Estimates for ideal, clean interfaces

## BaF2(111) (Fm-3m) covered by SrO(100) (Fm-3m)
surrogate r2SCAN+rVV10 results
work of separation: 0.6 J/m²

## ScNiSb(110) (F-43m) covered by TiB2(10-12) (P6/mmm)
surrogate r2SCAN+rVV10 results
remark: this method failed a lab check: work of separation
work of separation: 2.72 J/m²